Read every value below as a machine-learned estimate of what the stated method would give, not as a calculation or measurement. Some random noise has been added.

When Pd(001) deposited over N at 11.6 atoms per nm² on PtCoO₂(01-12) (delafossite type) (remark: not checked against measurements) is treated with ML-estimated DFT (r2SCAN), the relaxed interfacial work of separation is 0.1 J/m².
The table lists the ML-estimated hybrid DFT (HSE06) binding energy (positive means attraction) for neutral defects for the ruthenium-niobium pair (Ru(Si)–Nb(i)) in Si-I as 1.7 eV.
Here the binding energy (positive if they attract) (between neutral defects) for the Cl-W pair (Cl$_\text{i}$–W$_\text{Si}$) in diamond cubic Si (Fd$\bar{3}$m) is given by ML-estimated hybrid DFT (HSE06) as 1.1 eV.
Within the ML-estimated DFT (r2SCAN) approximation, the energy of segregation (dopant at the optimal interface site minus dopant in the semiconductor) for a single Sb atom replacing Ge at an interface site in the HfSi/Ge(110) stack (remark: an idealized interface) takes the value about -1.4 eV.
System: a Hf interstitial defect adjacent to a F interstitial defect in Ge; functional: ML-estimated hybrid DFT (HSE06); pairing energy (energy cost of separating the pair) for neutral pair from neutral constituents: about 2.07 eV.
For reference, the ML-estimated hybrid DFT (HSE06) binding energy of the complex for neutral pair from neutral constituents (energy cost of separating the pair) for F on Ge's site next to Ni on Ge's site in diamond-cubic Ge (Fd-3m) is about 1.2 eV.
For the Eb (positive = bound) for neutral pair from neutral constituents for Mo at a substitutional site adjacent to a N interstitial in Si-I, the ML-estimated hybrid DFT (HSE06) value is about 1.80 eV.
Note on a layer of Ru(0001) on a substrate of TiSi₂(010) (C54 structure) with C at a coverage of 0.85 ML sandwiched between them (remark: not checked against measurements): work of separation (relaxed, with the impurity staying on whichever surface gives the lower energy) with ML-estimated DFT (r2SCAN) is 2.9 J/m².
The ML-estimated DFT (r2SCAN) functional places the dopant segregation energy (positive if the dopant prefers the semiconductor interior to every interface site) for one Zn atom in place of a host Si atom where Zr₂Si (relaxed from COD 2310931) meets SiGe(110) (remark: an idealized interface) at -1.66 eV.
At the ML-estimated hybrid DFT (HSE06) level, the pairing energy (neutral pair from neutral constituents, isolated defects minus complex) for the complex formed by chlorine at the nitrogen position and sulfur at the nitrogen position (ClN–SN) in h-BN is 3.3 eV.
The entry for a substitutional Au impurity at the Al site next to a substitutional Ca impurity at the Al site (Au(Al)–Ca(Al)) in rhombohedral AlLaO3 (R-3c) records the ML-estimated hybrid DFT (HSE06) E_bind (> 0 is attractive) for neutral pair from neutral constituents as 0.5 eV.
The short answer is that the ML-estimated DFT (r2SCAN) dopant segregation energy (positive if the dopant prefers the semiconductor interior to every interface site) for a substitutional Be atom at the interface of SiGe(110) with an overlayer of SrSi (relaxed from COD 1538529) (remark: an idealized interface) is about -1.61 eV.
Here the interfacial dopant segregation energy for Ti at an interstitial site where PdSi meets Ge(111) (remark: an idealized interface) is given by ML-estimated DFT (r2SCAN) as -2.6 eV.
Q: What is the ML-estimated hybrid DFT (HSE06) Eb (neutral pair from neutral constituents, energy released on pairing) for a defect pair of a nitrogen substitutional on oxygen and a tellurium substitutional on oxygen in tetragonal SnO? A: 0.0 eV.
Result for a film of Ag(001) on Al₂O₃(0001) (corundum structure) with O at 9.2 atoms per nm² at the interface (remark: this method failed a lab check: a work of adhesion's change between two substrates), ML-estimated r2SCAN+rVV10 level, interfacial work of separation: 1.62 J/m².
The ML-estimated hybrid DFT (HSE06) Eb (neutral pair from neutral constituents, positive if bound) for a Se dopant on an O site neighboring a missing O atom in anatase (TiO2) is 0.9 eV.
The ML-estimated hybrid DFT (HSE06) data give the E_bind (neutral pair from neutral constituents, positive = bound) for the Br-Na pair (Br_Ge–Na_i) in Ge as about 2.0 eV.
The ML-estimated hybrid DFT (HSE06) prediction for the binding energy (positive = bound) for neutral pair from neutral constituents of Hf_Si–Pd_i in diamond cubic silicon (Fd-3m, No. 227) is 0.7 eV.
